Approximate values from a learned model for real and hypothetical materials.

ML-DFT (r2SCAN) run on Ho2Mg9Ge3 (#15), neutral vacancy on the Ho sublattice, Ho-rich finished: defect formation enthalpy ΔH_f = 2.08 eV
ML-DFT (r2SCAN) run on Sc12AgIn3 (P4/mmm) finished: E_form = -0.27 eV per atom
ML-r²SCAN+rVV10 run on tetragonal VNi3 (001)/cubic AlP (110) (remark: this method failed a lab check) finished: separation work = 3.21 J m-2
ML-DFT (r2SCAN) run on La2Al16Fe7Pt (#160) finished: shear modulus G = 79 GPa
ML-r²SCAN+rVV10 run on Pb2CdO2F2 (#12) finished: bulk modulus K = 44.7 GPa
ML-r²SCAN+rVV10 with HSE06 band edges run on trigonal BaMg2Sb2 (0001) with a cubic MnSe (100) overlayer finished: hole barrier from MnSe into BaMg2Sb2 = -0.33 eV
ML-hybrid DFT (HSE06) run on C7H12CuN5S3 (#2) finished: predicted band gap = 2.98 eV
ML-DFT (r2SCAN) run on AgMnSb (Pnma) finished: shear modulus G = 20.8 GPa